Predictions of a model fitted to DFT for possibly hypothetical materials (not first-principles results)

With ML-r2SCAN+rVV10, we obtain for Cs2Ge2O3 (Pnma, no. 62) a phonon free energy at 50 K of 43.7 meV atom⁻¹. Calculations on MgIn6MoO12 (P-1, no. 2) with ML-r2SCAN+U yield a phonon free energy at 50 K of 63.0 meV atom⁻¹. Calculations on Fe15Li (Pm-3m) with ML-DFT (r2SCAN) yield a phonon free energy at 50 K of 41.9 meV atom⁻¹. Calculations on Ag(XeF2)2(AsF6) (I4/mcm, no. 140) with ML-r2SCAN+rVV10 yield a phonon free energy at 50 K of 46.6 meV atom⁻¹. With ML-DFT (r2SCAN), we obtain for CaGe2Ga2N4 (Cm, no. 8) a phonon free energy at 50 K of 66.7 meV atom⁻¹. Calculations on Ca3Mn2Si4O14 (C2/c) with ML-r2SCAN+U yield a phonon free energy at 50 K of 84.3 meV atom⁻¹. With ML-DFT (r2SCAN), we obtain for Ca4MgSi2Sb3P3 (Pca21, no. 29) a phonon free energy at 50 K of 35.3 meV atom⁻¹. With ML-DFT (r2SCAN), we obtain for HfZrO4 (P2/c) a phonon free energy at 50 K of 68.5 meV atom⁻¹.